At the ML-HSE06 level, K2Zn2(SO4)3 (P213) shows an estimated electronic band gap of 6.67 eV. At the ML-r2SCAN+rVV10 with HSE06 band edges level, TaAs$_{2}$(100) (C2/m) on a CuRhO$_{2}$(01$\bar{1}$2) (R$\bar{3}$m) substrate (remark: this method failed a lab check) shows a Φ$_{Bn}$ of 1.13 eV. According to ML-r2SCAN+rVV10 with HSE06 band edges, Fm-3m Cu(110) on R-3c Ga2O3(0001) (remark: this method failed a lab check) has a Φ$_{Bn}$ of 1.37 eV. According to ML-HSE06+SOC, Zn$_{x}$Cd$_{1-x}$Se (x = 0.5)/AlAs$_{1-x}$Sb$_{x}$ (x = 0.4375) on a (001) InP substrate (remark: this method failed a lab check) has a hole barrier from Zn$_{0.5}$Cd$_{0.5}$Se into AlAs$_{0.5625}$Sb$_{0.4375}$ of -0.93 eV. According to ML-r2SCAN+rVV10 with HSE06 band edges, Fm-3m NaCl(100) on R-3c TeO3(12-32) has a hole barrier from NaCl into TeO$_{3}$ of 1.26 eV. At the ML-r2SCAN+rVV10 with HSE06 band edges level, the Ni(001)/wurtzite-structured ZnO(10$\bar{1}$0) interface shows a Φ$_{Bn}$ of 0.25 eV. According to ML-r2SCAN, a-TeO$_{2}$-SrO-La$_{2}$O$_{3}$ (47.4 mol% SrO and 5.3 mol% La$_{2}$O$_{3}$, balance TeO$_{2}$) (remark: a learned potential made the glass) has an E$_{form}$ of -2.30 eV per atom. At the ML-r2SCAN level, CdTc/HfO$_{2}$ (remark: a learned potential made the glass; this method failed a lab check) shows a metal gate effective work function of 3.79 eV. At the ML-r2SCAN level, Zn at infinite dilution in Ti (P6$_{3}$/mmc, no. 194) shows a solution enthalpy referenced to the pure solute element of -0.25 eV. According to ML-HSE06, Li2GdIO6 (R-3) has an ion-clamped dielectric constant of 3.38. According to ML-r2SCAN, Ti$_{8}$ScZr$_{3}$C$_{3}$N$_{13}$ (R$\bar{3}$m, no. 166) has a plasma frequency ω$_{p}$ of 2.67 eV. According to ML-HSE06, TcMn$_{2}$YO$_{9}$ (C2/c, no. 15) has an ion-clamped dielectric constant of 5.47. At the ML-r2SCAN level, Ga$_{3}$Au$_{4}$Co (P4/mmm, no. 123) shows a plasma frequency ω$_{p}$ of 5.69 eV. At the ML-r2SCAN level, amorphous Al50La43Si7 oxide (remark: a learned potential made the glass) shows an estimated bandgap with tail states of 4.17 eV. According to ML-r2SCAN, a-Zr$_{0.85}$La$_{0.15}$O$_{0.61}$N$_{0.88}$ (remark: a learned potential made the glass) has a static dielectric constant of 29.6. According to ML-HSE06, HfThS$_{4}$ (P2$_{1}$/c, no. 14) has an estimated electronic band gap of 2.26 eV.